Compound & Method & Remark & Electron injection barrier [eV] \\
\hline
Ga2AsSb channel with a Sc0.6Zr0.4O1.7 dielectric & ML-r²SCAN with hybrid band edges & a learned potential made the glass; this method failed a lab check & 2.27 \\